Surrogate-model predictions

NaF(100) covered by RuAl(110) / ML-r2SCAN+rVV10 (remark: this method failed a lab check: work of separation) / work of separation W_sep: 0.37 J/m²